# Machine-learning estimates for materials that may not exist

Ta₄Hf₂Ba₃GeO₁₈ (space group P4/mmm) | ML-r2SCAN meta-GGA | estimated band gap: 1.9 eV
Hf6Co5Ru (space group Immm) | ML-r2SCAN meta-GGA | estimated band gap: 0.0 eV